Learned estimates of DFT results for known or invented materials

Calculations on bcc Na (100)/hexagonal Mg (0001) with ML-r²SCAN+rVV10 (remark: this method failed a lab check) yield a work per unit area to separate the interface into two free surfaces of 0.67 J/m2.
Calculations on the (001) facet of CaSrH4 (#129) with ML-r2SCAN yield a VBM depth below vacuum of 4.14 eV.